Compound	Space group	Case	Functional	Remark	Result
Ru(0001) (P63/mmc) contact on Sm2O2S(0001) (P-3m1)	-	-	ML-r2SCAN+rVV10 with HSE06 band edges	this method failed a lab check; 4f levels left out	electron barrier 1.56 eV
Ba4MgGa3O6F7	P21/m	-	ML-r²SCAN	-	electronic permittivity 3.00
a-Si0.62La0.25Ca0.13O1.745	-	-	ML-r²SCAN	a learned potential made the glass	static dielectric constant 9.8
orthorhombic Pt4Ag3	Immm	(121) face	ML-r²SCAN	-	adsorption energy of NH3 by r2SCAN -0.91 eV
monoclinic Mo2BeN3	C2/m	-	ML-r²SCAN	-	shear modulus 171 GPa
monoclinic Sc4N	C2/m	neutral Sc vacancy (V_Sc), scandium-rich environment	ML-r²SCAN	-	formation energy 2.43 eV
cubic V3Zr3C	Fd-3m	neutral Zr vacancy (Vac_Zr), zirconium-rich environment	ML-r²SCAN	-	formation energy 3.94 eV
orthorhombic Pd6Cu6Al9ZrY10	Pnma	-	ML-r²SCAN	-	plasma frequency 2.13 eV